{"formula": "Ba4Ca11MnO16", "sg": "I4/mmm", "xc": "ML-r²SCAN0", "formation energy [eV per atom]": -3.0}
{"formula": "Al3Sc(111) on PbF2(111) (fluorite structure)", "xc": "ML-r²SCAN+rVV10 with HSE06 band edges", "electron barrier [eV]": 1.9}
{"formula": "Li2ZrBr6", "sg": "R-3", "xc": "ML-r²SCAN+rVV10", "hole mass [m_e]": 1.6}
{"formula": "ZnRhP", "sg": "Pnma", "xc": "ML-DFT (r2SCAN)", "plasma frequency [eV]": 3.9}